Output of a DFT surrogate for possibly hypothetical materials (not calculations):

We ran ML-r²SCAN on La2C5 (C2/m) and found that its elastic stiffness C66 is 42.8 GPa.